Rough figures, taken from calculations and perturbed at random

α-Al2O3 (R-3c), Cl on O's site by approximate HSE06 (remark: the host may rearrange around Cl_O(-1)) -> transition level above valence band (+1/-1) 7.99 eV
rock-salt MgO, vacancy on the oxygen site beside a vacant magnesium site by approximate HSE06 -> thermodynamic charge transition level (0/-1) from the valence band 3.68 eV
β-Si3N4, nearest-neighbor pair of a V_N vacancy and substitutional magnesium on the silicon sublattice by approximate HSE06 -> CBM-referenced depth of ε(-1/-2) 1.31 eV
ZrO2 (P21/c), interstitial F diffusion, monoclinic, charge +1 by approximate HSE06 (remark: The r2SCAN search in 96 sites also met a path whose top is at only about 1.8 eV; The lowest form's or the saddle's largest moves, in the smaller cell and then in HSE06, add up to over 0.8 Å, so HSE06's value is less sure; At the highest saddle the closed shell isn't the lowest electronic state; If the spin changes on the way, to 2 unpaired electrons, the barrier in r2SCAN could be as low as 1.91 eV) -> long-range migration barrier (within the (1 0 0) plane) 2.37 eV
wurtzite AlN (P63mc), Si on Al's site next to a vacancy of Al by approximate HSE06 (remark: v_Al can rearrange into a lower defect) -> pair binding energy for a Fermi level at the valence band's top -0.4 eV
monoclinic HfO2, silicon on the hafnium site paired with a W_Hf substitution by approximate HSE06 -> (-1/-2) level measured from the valence band maximum 4.88 eV
LiTaO3, Pt on interstitial sites, q = +2, rhombohedral by approximate r2SCAN -> migration enthalpy (in all three dimensions) 1.2 eV
β-Ga2O3, Be on Ga's site next to Sn on Ga's site by approximate HSE06 -> binding energy (positive if they attract) (Fermi level at mid-gap) 0.75 eV
4H-SiC, complex of F on the C site and Ge replacing a Si atom by approximate HSE06 -> binding energy (Fermi level at the valence band's top) 0.03 eV
GeO2 (P42/mnm), He migration by the interstitial mechanism, rutile, charge 0 by approximate r2SCAN -> kinetic barrier to long-range diffusion (along [0 0 1]) 0.76 eV
Y2O3 (Ia-3), In migration by the interstitial mechanism, bixbyite, charge +3 by approximate r2SCAN -> migration energy (in all three dimensions) 1.56 eV
zinc-blende ZnS, H interstitial next to an extra, interstitial H atom by approximate HSE06 -> binding energy of the complex formed via H_i(+1) + H_i(+1) → H_i–H_i(+2) -0.21 eV